Predictions of a model fitted to DFT for real and hypothetical materials (not simulated directly):

## 2L-MgGa2S4
ML-r2SCAN+rVV10 results
remark: this method failed a lab check
work of separation: 0.253 J/m²

## ML α-In2Se3 (tetrahedral indium down) supported on yttrium(10-10)
ML-r2SCAN+rVV10 with HSE06 band edges results
remark: this method failed a lab check
φ_Bn: 0.38 eV

## Pm-3m Ca3BiN(110) on F-43m InSb(110)
ML-r2SCAN+rVV10 with HSE06 band edges results
valence-band edge of Ca3BiN above that of InSb: 0.42 eV

## O8Se3Zn2 (P-1), vacant oxygen site (Va(O))
ML-r2SCAN with HSE06 band edges results
remark: further charges may be stable
donor level (+/0) above E_v: 2.09 eV

## Zn0.9375Mg0.0625S0.6875Te0.3125/In0.9375Al0.0625As0.3125P0.6875 on Si0.75Ge0.25(001)
ML-HSE06 + SOC results
remark: this method failed a lab check
valence-band edge of Zn0.9375Mg0.0625S0.6875Te0.3125 above that of In0.9375Al0.0625As0.3125P0.6875: -0.43 eV

## Sn (I41/amd), dilute La solute
ML-r²SCAN results
solution energy E_sol (elemental solute reference): -1.61 eV

## Li3AlBi2 (Ibam), (120) surface
ML-r2SCAN+D4 results
surface energy: 0.43 J/m²

## C34H24Cl2O6 (P-1)
ML-r²SCAN results
hole eff. mass: 8.3 m₀